A fitted model's guesses for real and hypothetical materials (not calculations)

Compound; Symmetry; Functional; Plasma frequency [eV]
HfSb; Cmcm, no. 63; ML-r²SCAN; 2.8
CrFeCoGa; R3; ML-r²SCAN; 1.6
Mg3PtSc4; P4/mmm, no. 123; ML-r²SCAN; 3.4
AgMg4Sr; Pmma, no. 51; ML-r²SCAN; 4.5
W2V3; P4/mmm; ML-r²SCAN; 6.0
SrRhSn5; P4/mmm; ML-r²SCAN; 4.0
Au12Al6BeMg10; P2, no. 3; ML-r²SCAN; 5.1
Cs2RbAl6Si3Ni3; P-62m, no. 189; ML-r2SCAN+rVV10; 3.3
Tc4Mn6Ta2Th; Cm, no. 8; ML-r²SCAN; 1.7
Ru8Bi7In32Br; P6322, no. 182; ML-r²SCAN; 1.9
ZnPd2Mg5; Pbam, no. 55; ML-r²SCAN; 5.9
Pd20Fe3Zn9Al2O6; P4/mmm, no. 123; ML-r²SCAN; 2.5